crystal & symmetry & functional & ω$_{p}$ [eV] \\
\hline
Sn5BiOs2Pt6 & Pm & ML-DFT (r2SCAN) & 3.45 \\
tetragonal Zn$_{4}$Cu$_{3}$RhLa$_{2}$ & No. 115 & ML-DFT (r2SCAN) & 4.15 \\
trigonal Rh$_{2}$Ir$_{2}$Ni$_{7}$Al$_{7}$Zr$_{2}$ & No. 164 & ML-DFT (r2SCAN) & 3.33 \\
monoclinic Pt$_{3}$Ag$_{2}$Pd & No. 11 & ML-DFT (r2SCAN) & 4.94 \\